Surrogate-model predictions for known or invented materials (not calculations):

ML-r2SCAN gives the Ni3Hf–a-ZrO2 interface (remark: a learned potential made the glass; this method failed a lab check) an effective workfunction Φ_eff of 4.05 eV. ML-r2SCAN gives the PtHf–a-HfO2 interface (remark: a learned potential made the glass; this method failed a lab check) an effective workfunction Φ_eff of 3.63 eV. ML-r2SCAN gives the Ta3Sc–a-HfSiO4 interface (remark: a learned potential made the glass; this method failed a lab check) an effective workfunction Φ_eff of 3.85 eV. ML-r2SCAN predicts that the crystalline Zr3TaN4–a-ZrO2 interface, interfacial oxygen 2 nm⁻² (remark: a learned potential made the glass; this method failed a lab check) has an effective workfunction Φ_eff of 3.62 eV. ML-r2SCAN predicts that MgPt on amorphous SiO2 (remark: a learned potential made the glass; this method failed a lab check) has an effective workfunction Φ_eff of 3.52 eV. ML-r2SCAN gives CdNi on amorphous HfSiO4 with 2 O/nm² between them (remark: a learned potential made the glass; this method failed a lab check) an effective workfunction Φ_eff of 4.63 eV. ML-r2SCAN predicts that the Bi3Ag–a-Al2O3 interface (remark: a learned potential made the glass; this method failed a lab check) has an effective workfunction Φ_eff of 4.31 eV. ML-r2SCAN gives the crystalline CrAlN2–a-HfO2 interface, interfacial oxygen 2 nm⁻² (remark: a learned potential made the glass; this method failed a lab check) an effective workfunction Φ_eff of 4.32 eV. ML-r2SCAN gives the crystalline Hf3ScN4–a-HfO2 interface (remark: a learned potential made the glass; this method failed a lab check) an effective workfunction Φ_eff of 3.36 eV. ML-r2SCAN predicts that the crystalline NiRu–a-ZrO2 interface, interfacial oxygen 7 nm⁻² (remark: a learned potential made the glass; this method failed a lab check) has an effective workfunction Φ_eff of 5.43 eV. ML-r2SCAN gives the crystalline NbAlN2–a-HfO2 interface (remark: a learned potential made the glass; this method failed a lab check) an effective workfunction Φ_eff of 3.92 eV. ML-r2SCAN predicts that the crystalline TaNiC2–a-ZrO2 interface, interfacial oxygen 7 nm⁻² (remark: a learned potential made the glass; this method failed a lab check) has an effective workfunction Φ_eff of 4.19 eV. ML-r2SCAN predicts that the TaHf–a-HfO2 interface, interfacial oxygen 4.5 nm⁻² (remark: a learned potential made the glass; this method failed a lab check) has an effective workfunction Φ_eff of 3.61 eV. ML-r2SCAN gives the BaTi–a-Al2O3 interface, interfacial oxygen 4.5 nm⁻² (remark: a learned potential made the glass; this method failed a lab check) an effective workfunction Φ_eff of 3.03 eV. ML-r2SCAN predicts that the largely disordered Y3Ti–a-HfSiO4 interface (remark: a learned potential made the glass; this method failed a lab check) has an effective workfunction Φ_eff of 3.64 eV. ML-r2SCAN predicts that the Ir3La–a-Al2O3 interface (remark: a learned potential made the glass; this method failed a lab check) has an effective workfunction Φ_eff of 3.73 eV. ML-r2SCAN predicts that the crystalline HfRhN2–a-Al2O3 interface (remark: a learned potential made the glass; this method failed a lab check) has an effective workfunction Φ_eff of 4.05 eV. ML-r2SCAN predicts that largely disordered Al3Ru on amorphous SiO2 (remark: a learned potential made the glass; this method failed a lab check) has an effective workfunction Φ_eff of 3.86 eV. ML-r2SCAN predicts that the Cr3Ni–a-ZrO2 interface (remark: a learned potential made the glass; this method failed a lab check) has an effective workfunction Φ_eff of 4.17 eV. ML-r2SCAN gives the Ti3Mg–a-Al2O3 interface, interfacial oxygen 2 nm⁻² (remark: a learned potential made the glass; this method failed a lab check) an effective workfunction Φ_eff of 3.51 eV. ML-r2SCAN predicts that crystalline OsRh on amorphous Al2O3 (remark: a learned potential made the glass; this method failed a lab check) has an effective workfunction Φ_eff of 5.11 eV. ML-r2SCAN gives Mg3Hf on amorphous Al2O3 with 4.5 O/nm² between them (remark: a learned potential made the glass; this method failed a lab check) an effective workfunction Φ_eff of 3.28 eV. ML-r2SCAN gives the PtSn–a-Al2O3 interface, interfacial oxygen 7 nm⁻² (remark: a learned potential made the glass; this method failed a lab check) an effective workfunction Φ_eff of 5.64 eV. ML-r2SCAN gives the BaHf–a-HfSiO4 interface, interfacial oxygen 7 nm⁻² (remark: a learned potential made the glass; this method failed a lab check) an effective workfunction Φ_eff of 3.53 eV. ML-r2SCAN gives the AlNb–a-ZrO2 interface (remark: a learned potential made the glass; this method failed a lab check) an effective workfunction Φ_eff of 3.75 eV. ML-r2SCAN gives the FeIr–a-HfO2 interface (remark: a learned potential made the glass; this method failed a lab check) an effective workfunction Φ_eff of 4.54 eV. ML-r2SCAN predicts that the crystalline TaV–a-ZrO2 interface (remark: a learned potential made the glass; this method failed a lab check) has an effective workfunction Φ_eff of 3.66 eV. ML-r2SCAN predicts that the crystalline Hf3Au–a-HfSiO4 interface (remark: a learned potential made the glass; this method failed a lab check) has an effective workfunction Φ_eff of 3.94 eV. ML-r2SCAN predicts that Re3Y on amorphous ZrO2 (remark: a learned potential made the glass; this method failed a lab check) has an effective workfunction Φ_eff of 3.61 eV. ML-r2SCAN predicts that the Ti3Lu–a-HfO2 interface, interfacial oxygen 7 nm⁻² (remark: a learned potential made the glass; this method failed a lab check) has an effective workfunction Φ_eff of 3.39 eV. ML-r2SCAN gives the largely disordered LuZr–a-ZrO2 interface (remark: a learned potential made the glass; this method failed a lab check) an effective workfunction Φ_eff of 3.53 eV. ML-r2SCAN gives the Sr3Mg–a-Al2O3 interface (remark: a learned potential made the glass; this method failed a lab check) an effective workfunction Φ_eff of 3.26 eV.